ML estimates for real and hypothetical materials (not first-principles results).

amorphous Ti0.65Sr0.15Zr0.13Hf0.07O1.85
functional: ML-r2SCAN+rVV10
remark: a learned potential made the glass
ΔE_form: -3.43 eV per atom

amorphous Sn56Ti37In7 oxide
functional: ML-r2SCAN+rVV10
remark: a learned potential made the glass
ΔE_form: -2.34 eV per atom

amorphous Hf0.92Y0.05Nb0.03O1.99
functional: ML-r2SCAN+rVV10
remark: a learned potential made the glass
ΔE_form: -3.72 eV per atom

amorphous Lu63Ga37 oxide
functional: ML-r2SCAN+rVV10
remark: a learned potential made the glass
ΔE_form: -3.09 eV per atom

amorphous Ga0.55As0.28Sb0.17
functional: ML-r2SCAN+rVV10
remark: a learned potential made the glass
ΔE_form: -0.08 eV per atom

amorphous Zr38La31Hf31 oxide
functional: ML-r2SCAN+rVV10
remark: a learned potential made the glass
ΔE_form: -3.74 eV per atom

amorphous Si66Hf24Ca10 oxide
functional: ML-r2SCAN+rVV10
remark: a learned potential made the glass
ΔE_form: -3.18 eV per atom

amorphous Si0.53P0.2Se0.27
functional: ML-r2SCAN+rVV10
remark: a learned potential made the glass
ΔE_form: -0.08 eV per atom

amorphous W67Al33
functional: ML-r2SCAN
remark: a learned potential made the glass
ΔE_form: 0.22 eV per atom

amorphous As0.21Sb0.16Se0.63
functional: ML-r2SCAN+rVV10
remark: a learned potential made the glass
ΔE_form: -0.08 eV per atom

amorphous Si92Ca8 oxynitride with 17% N
functional: ML-r2SCAN+rVV10
remark: a learned potential made the glass
ΔE_form: -2.61 eV per atom

amorphous SiAlOxNy (Si:Al = 76:24, O:N = 53:47)
functional: ML-r2SCAN+rVV10
remark: a learned potential made the glass
ΔE_form: -2.03 eV per atom

amorphous Te0.45La0.4Ti0.15O1.8
functional: ML-r2SCAN+rVV10
remark: a learned potential made the glass
ΔE_form: -2.48 eV per atom

amorphous Ge40Se56S4
functional: ML-r2SCAN+rVV10
remark: a learned potential made the glass
ΔE_form: -0.18 eV per atom

amorphous Si0.59Te0.25Se0.16
functional: ML-r2SCAN+rVV10
remark: a learned potential made the glass
ΔE_form: 0.00 eV per atom

amorphous Zn0.52Si0.34Al0.14O1.41
functional: ML-r2SCAN+rVV10
remark: a learned potential made the glass
ΔE_form: -2.40 eV per atom

amorphous Si38N30Ni32 at 2.756 g/cm³
functional: ML-r2SCAN+rVV10
remark: a learned potential made the glass
ΔE_form: -0.45 eV per atom

amorphous Sn0.56Bi0.44O1.78
functional: ML-r2SCAN+rVV10
remark: a learned potential made the glass
ΔE_form: -1.63 eV per atom

amorphous Ga0.41In0.4As0.19
functional: ML-r2SCAN+rVV10
remark: a learned potential made the glass
ΔE_form: 0.00 eV per atom

amorphous Bi0.18Te0.47Se0.35
functional: ML-r2SCAN+rVV10
remark: a learned potential made the glass
ΔE_form: -0.04 eV per atom

amorphous Si83Sr12Al5 oxynitride with 36% N
functional: ML-r2SCAN+rVV10
remark: a learned potential made the glass
ΔE_form: -2.28 eV per atom

amorphous Ge0.29Te0.31Se0.4
functional: ML-r2SCAN+rVV10
remark: a learned potential made the glass
ΔE_form: -0.08 eV per atom

amorphous AlBaOxNy (Al:Ba = 78:22, O:N = 25:75)
functional: ML-r2SCAN+rVV10
remark: a learned potential made the glass
ΔE_form: -1.77 eV per atom

amorphous Mo50Si50 oxide
functional: ML-r2SCAN+rVV10
remark: a learned potential made the glass
ΔE_form: -2.57 eV per atom